Surrogate-model predictions

With ML-estimated hybrid DFT (HSE06), we obtain for C on O's site next to P on Zr's site in HfZrO4 [Pc] (an ordered alloy) a pair binding energy (Fermi level at the host's own trapped hole's level, isolated defects minus complex) of 0.95 eV.
With ML-hybrid DFT (HSE06), we obtain for the fluorine interstitial complexed with carbon incorporated on the oxygen sublattice in hexagonal La$_{2}$O$_{3}$ a pair binding energy (C$_\text{O}$ (q = +2) + F$_\text{i}$ (q = -1) → (C$_\text{O}$-F$_\text{i}$) (q = +1), isolated defects minus complex) of 1.43 eV.
With ML-predicted hybrid DFT (HSE06), we obtain for a substitutional zinc impurity complexed with a substitutional antimony impurity in diamond cubic Si (remark: shallow levels aren't counted) a charge-state transition level (0/-1) referenced to the VBM of 0.29 eV.
With ML-predicted hybrid DFT (HSE06), we obtain for Hf on Ga's site next to Hf on Ga's site in wurtzite GaN [P63mc] (remark: shallow levels aren't counted) a charge-state transition level (+2/+1) referenced to the VBM of 2.99 eV.
With surrogate hybrid DFT (HSE06), we obtain for the beryllium interstitial complexed with carbon incorporated on the oxygen sublattice in monoclinic HfO$_{2}$ (remark: shallow levels aren't counted) a charge-state transition level (+6/+2) referenced to the VBM of 2.23 eV.
Calculations on the nickel interstitial complexed with tin incorporated on the carbon sublattice in 3C-SiC [F$\bar{4}$3m] with ML-hybrid DFT (HSE06) yield a pair binding energy (Sn$_\text{C}$ (q = +1) + Ni$_\text{i}$ (q = +1) → (Sn$_\text{C}$-Ni$_\text{i}$) (q = +2), isolated defects minus complex) of 0.5 eV.
Calculations on F$_\text{i}$ migration in diamond-cubic Ge (1+ charge state) with surrogate hybrid DFT (HSE06) yield a migration barrier of 1.53 eV.
Calculations on Se on O's site next to W on Ti's site in anatase TiO2 [I41/amd] with estimated hybrid DFT (HSE06) yield a pair binding energy (Se$_\text{O}$ (q = +2) + W$_\text{Ti}$ (q = +2) → (Se$_\text{O}$-W$_\text{Ti}$) (q = +4), isolated defects minus complex) of -0.3 eV.
With ML-predicted hybrid DFT (HSE06), we obtain for oxygen incorporated on the nitrogen sublattice complexed with fluorine incorporated on the nitrogen sublattice in h-BN (remark: shallow levels aren't counted) a charge-state transition level (+1/0) referenced to the VBM of 3.84 eV.
With estimated hybrid DFT (HSE06), we obtain for B on Ga's site next to Mg on Ga's site in beta-Ga2O3 [C2/m] a pair binding energy (Fermi level at the host's own trapped hole's level, isolated defects minus complex) of 0.43 eV.
Calculations on Se$_\text{i}$ migration in rutile GeO$_{2}$ (2+ charge state) with ML-estimated DFT (r2SCAN) yield a migration barrier of 1.3 eV.
With ML-estimated hybrid DFT (HSE06), we obtain for Ge on Ga's site next to Hf on Ga's site in CuAu-I ordered InGaAs2 [P-4m2] (an ordered alloy) a pair binding energy (Fermi level at the conduction band minimum, isolated defects minus complex) of -0.26 eV.
Calculations on yttrium incorporated on the silicon sublattice complexed with boron incorporated on the silicon sublattice in low quartz (SiO$_{2}$) with ML-estimated hybrid DFT (HSE06) yield a pair binding energy (B$_\text{Si}$ (q = -1) + Y$_\text{Si}$ (q = 0) → (B$_\text{Si}$-Y$_\text{Si}$) (q = -1), isolated defects minus complex) of 1.46 eV.
With ML-predicted hybrid DFT (HSE06), we obtain for sulfur incorporated on the oxygen sublattice complexed with manganese incorporated on the indium sublattice in c-In$_{2}$O$_{3}$ a pair binding energy (Mn$_\text{In}$ (q = 0) + S$_\text{O}$ (q = +2) → (Mn$_\text{In}$-S$_\text{O}$) (q = +2), isolated defects minus complex) of 0.79 eV.
Calculations on a native oxygen interstitial complexed with titanium incorporated on the indium sublattice in InGaZnO$_{4}$ [P2/m] (modeled as an ordered alloy) with surrogate hybrid DFT (HSE06) yield a pair binding energy (Ti$_\text{In}$ (q = +1) + O$_\text{i}$ (q = +1) → (Ti$_\text{In}$-O$_\text{i}$) (q = +2), isolated defects minus complex) of -0.19 eV.
Calculations on the hydrogen interstitial complexed with molybdenum incorporated on the zirconium sublattice in m-ZrO$_{2}$ with ML-predicted hybrid DFT (HSE06) yield a pair binding energy (neutral pair from neutral constituents, isolated defects minus complex) of 1.18 eV.
With estimated hybrid DFT (HSE06), we obtain for the carbon interstitial complexed with hafnium incorporated on the magnesium sublattice in B1 MgO (remark: shallow levels aren't counted) a charge-state transition level (+4/+3) referenced to the VBM of 1.42 eV.
Calculations on the copper interstitial complexed with a substitutional silver impurity in cubic diamond (C) with ML-hybrid DFT (HSE06) yield a pair binding energy (Ag$_\text{C}$ (q = -2) + Cu$_\text{i}$ (q = 0) → (Ag$_\text{C}$-Cu$_\text{i}$) (q = -2), isolated defects minus complex) of 4.06 eV.
With surrogate hybrid DFT (HSE06), we obtain for fluorine incorporated on the oxygen sublattice complexed with silver incorporated on the aluminum sublattice in α-Al$_{2}$O$_{3}$ [R$\bar{3}$c] a pair binding energy (Ag$_\text{Al}$ (q = +1) + F$_\text{O}$ (q = +1) → (Ag$_\text{Al}$-F$_\text{O}$) (q = +2), isolated defects minus complex) of 0.2 eV.
Calculations on titanium incorporated on the yttrium sublattice complexed with indium incorporated on the yttrium sublattice in cubic Y$_{2}$O$_{3}$ with surrogate hybrid DFT (HSE06) yield a pair binding energy (Fermi level in the middle of the gap, isolated defects minus complex) of 0.22 eV.
With estimated hybrid DFT (HSE06), we obtain for selenium incorporated on the oxygen sublattice complexed with lanthanum incorporated on the hafnium sublattice in zircon-type HfSiO$_{4}$ (remark: shallow levels aren't counted) a charge-state transition level (+4/+3) referenced to the VBM of 0.07 eV.
With estimated hybrid DFT (HSE06), we obtain for a nitrogen vacancy defect complexed with molybdenum incorporated on the silicon sublattice in sinoite (Si$_{2}$N$_{2}$O) a pair binding energy (Mo$_\text{Si}$ (q = 0) + Vac$_\text{N}$ (q = -1) → (Mo$_\text{Si}$-Vac$_\text{N}$) (q = -1), isolated defects minus complex) of 2.46 eV.
With ML-predicted hybrid DFT (HSE06), we obtain for migration of the Sc$_\text{Be}$–Vac$_\text{Be}$ pair in wurtzite BeO (1- charge state) a migration barrier of 2.31 eV.
Calculations on a germanium vacancy defect complexed with sulfur incorporated on the germanium sublattice in zinc-blende SiGe (modeled as an ordered alloy) with ML-estimated hybrid DFT (HSE06) yield a pair binding energy (S$_\text{Ge}$ (q = +1) + Vac$_\text{Ge}$ (q = -1) → (S$_\text{Ge}$-Vac$_\text{Ge}$) (q = 0), isolated defects minus complex) of 1.75 eV.